Rough figures, taken from calculations and perturbed at random.

For the E_CBM - E(-/0) of Ge_Si–N_O in α-quartz SiO2 (P3221), approximate DFT-HSE06 yields about 3.7 eV.
As for Si-site P at the junction of amorphous Ti0.50(Si,Ge)0.50 with Si0.5Ge0.5 (wide sample no. 4, plane 4, site no. 1, local environment: 2 Ge, 2 Si), the bulk-to-site segregation energy with approximate r2SCAN (Ansatz, on VASP's structure) comes out at -0.52 eV.
Here the complex binding energy (neutral defects, energy cost of separating the pair) for Hf_In–Mg_Zn in InGaZnO4 (P2/m, alloy in an ordered configuration) is given by approximate DFT-HSE06 as -0.4 eV.
If approximate DFT-r2SCAN is used for In0.5Al0.5P on In0.5Ga0.5P(001) with Cl incorporated interstitially at the interface (1.55·10¹⁴ at./cm²), the resulting ΔE (interstitial in In0.5Al0.5P interior minus main interface site) is 0.04 eV.
Here the hole barrier from SnS2 into ZnS for trigonal SnS2(0001) on cubic ZnS(111)A is given by approximate r2SCAN+rVV10 with HSE06 band edges as about -1.30 eV.
